Estimates for ideal, clean interfaces

Q: What does ML-estimated r2SCAN+rVV10 give for a film of bcc molybdenum(110) on hexagonal Hf5Ge3(10-10)?
A: The work of separation (WoS) is 4.95 J/m².

Task: estimate the ML-estimated r2SCAN+rVV10 result for a film of cubic tantalum nitride (100) on L10 NbIr(101).
Answer: work of separation (WoS) 3.43 J/m²

Q: What does ML-estimated r2SCAN+rVV10 give for a film of orthorhombic BaAu2P4(001) on rock-salt potassium fluoride (100)?
A: The work of separation (WoS) is 0.23 J/m².

Q: What does ML-estimated r2SCAN+rVV10 give for a film of kagome CoSn(0001) on rhombohedral rubidium iodate (11-20) (remark: this method failed a lab check: work of separation)?
A: The work of separation (WoS) is 0.82 J/m².

Q: What does ML-estimated r2SCAN+rVV10 give for a film of cubic TiRu(110) on rhombohedral LaCuO3(11-20)?
A: The work of separation (WoS) is 5.19 J/m².

Task: estimate the ML-estimated r2SCAN+rVV10 result for a film of 1:2 ordered perovskite barium magnesium niobate (10-12) on tetragonal zinc tin arsenide (100).
Answer: work of separation (WoS) 0.91 J/m²

Task: estimate the ML-estimated r2SCAN+rVV10 result for P-3m1 Er2O2Se(0001) on R-3c InBO3(10-14).
Answer: work of separation (WoS) 1.32 J/m²

Q: What does ML-estimated r2SCAN+rVV10 give for a film of hexagonal hafnium(10-11) on trigonal discandium carbide (01-11)?
A: The work of separation (WoS) is 2.79 J/m².

Task: estimate the ML-estimated r2SCAN+rVV10 result for a film of β-WP2(021) on rhombohedral bismuth(0001).
Answer: work of separation (WoS) 0.7 J/m²

Q: What does ML-estimated r2SCAN+rVV10 give for a film of Cu3Au-type PaIr3(111) on orthorhombic titanium digermanide (001)?
A: The work of separation (WoS) is 3.86 J/m².

Task: estimate the ML-estimated r2SCAN+rVV10 result for Pnma YCuS2(001) on F-43m GaAs(111)B.
Answer: work of separation (WoS) 0.71 J/m²

Task: estimate the ML-estimated r2SCAN+rVV10 result for Cmcm Zr3AlN(021) on P63/mmc Ho(10-10).
Answer: work of separation (WoS) 3.14 J/m²

Task: estimate the ML-estimated r2SCAN+rVV10 result for P4mm BaTiO3(210) on C2/c ZnSiO3(100).
Answer: work of separation (WoS) 1.49 J/m²

Task: estimate the ML-estimated r2SCAN+rVV10 result for a film of tantalum nitride (11-20) (P-62m) on Mn5Si3-type Y5Si3(10-10).
Answer: work of separation (WoS) 3.11 J/m²

Q: What does ML-estimated r2SCAN+rVV10 give for a film of rhombohedral germanium telluride (11-20) on monoclinic barium bismuthate (010)?
A: The work of separation (WoS) is 1.28 J/m².

Q: What does ML-estimated r2SCAN+rVV10 give for a film of cubic lanthanum tristannide (100) on orthorhombic Na3AgO2(001) (remark: this method failed a lab check: work of separation)?
A: The work of separation (WoS) is 0.91 J/m².